Estimates for ideal, clean interfaces

crystal, method, remark, work of separation [J/m²]
film of cubic RhSi(110) on cubic MgPd(110), ML-estimated r²SCAN+rVV10, -, 2.91
Cmmm Ta5B6(111) on Fm-3m Al(100), ML-estimated r²SCAN+rVV10, -, 3.22
film of oP₁₀-CrB₄(001) on hexagonal ZrNi₃(0001), ML-estimated r²SCAN+rVV10, -, 5.07
Fd-3m LaPt2(111) on P4/ncc Sr3SiO5(110), ML-estimated r²SCAN+rVV10, this method failed a lab check: work of separation, 1.69